formula  space group  system  functional  lattice thermal diffusivity [mm²/s]
ZnGe2P2  P2, No. 3  T = 300 K  ML-r²SCAN+rVV10  8.8